Within ML-r2SCAN+U and HSE06, V2Ca4SbPO14 (R-3) is found to have a low-frequency dielectric constant of 15.1. Within ML-r²SCAN, LuNaSb2Se6 (P-1) is found to have a low-frequency dielectric constant of 26.6. Within ML-HSE, Nb2LaPbO3N3 (P1) is found to have a low-frequency dielectric constant of 74. Within ML-r2SCAN and r2SCAN+rVV10, CeCr2AgS5 (Pnma) is found to have a low-frequency dielectric constant of 18.2.